Compound, Space group, Functional, Bulk modulus K [GPa]
Al3V3Si4S9, "P-4m2, #115", ML-r²SCAN+D4, 55
Tl16K7CuRh8H48, Cm, ML-GGA-PBEsol, 23.0
Li2InAlTe4, "I-4, #82", ML-r²SCAN+rVV10, 29.6
Co5Ni3Te30Pd2, "R-3, #148", ML-r²SCAN+rVV10, 56
La2Ir4ZnSn3, "P-4m2, #115", ML-r²SCAN, 136
TaV6Mo5, Cmmm, ML-r²SCAN, 229
K2Sr22Si8O39, "P2/m, #10", ML-r²SCAN, 87
Ca3Mn3InAgPd15, "Cmcm, #63", ML-r²SCAN, 119
B5PS, "P63mc, #186", ML-r²SCAN, 166
KLi3SiO4, I4/m, ML-r²SCAN, 73
CdSn2O4, "I41/amd, #141", ML-r²SCAN+U, 100
Ti4NbCo2C4O17, "P4/mmm, #123", ML-r²SCAN+U, 164